These notes report only estimates from a machine-learned model of what the named methods would give, not calculations or measurements. Some random noise has been added.

What does ML-HSE06 give for the binding energy (neutral pair relative to its separate neutral parts, positive if bound) of the first-neighbour pair formed by the Ag-on-Ga substitution and an extra Ti atom between lattice sites in GaN (P63mc)? 5.13 eV.
According to ML-HSE06, the pair stabilization energy (energy saved by combining two neutral defects into a neutral complex) for a defect pair in Al2O3 (R-3c) with the N_i defect next to interstitial S equals 3.0 eV.
Estimated pair binding energy (neutral charge states, negative if unbound) for a single Fe atom replacing In immediately neighbouring one Sb atom in place of a host As atom in In0.5Ga0.5As, with In and Ga in alternate (001) planes (the real alloy is mostly random) (ML-HSE06): 0.1 eV.
What does ML-HSE06 give for the binding energy (drop in energy from two distant neutral defects to one neutral pair) of an interstitial H atom directly beside a single Sn vacancy in SnO? 1.7 eV.
Note on a single Be atom replacing W directly beside one Ag atom in an interstitial position in bulk 2H-WSe2: neutral complex binding energy with ML-HSE06 is about 2.0 eV.
